Surrogate-model predictions for possibly hypothetical materials (not calculations).

Within an ML model of a learned potential, glassy As–Sb–Te–Se (41 at.% As, 16 at.% Sb, 6 at.% Te and 37 at.% Se) is found to have a ρ_mass of 4.78 g cm⁻³.

glassy germanium strontium oxynitride (Ge0.91Sr0.09O1.036N0.583) was studied in an ML model of a learned potential, where its ρ_mass equals 3.98 g cm⁻³.

glassy Ge–Te–Se (24 at.% Ge, 44 at.% Te and 32 at.% Se) was studied in an ML model of a learned potential, where its ρ_mass equals 4.78 g cm⁻³.

glassy SiMgTaOx (Si:Mg:Ta = 77:19:4) was studied in an ML model of a learned potential, where its ρ_mass equals 2.53 g cm⁻³.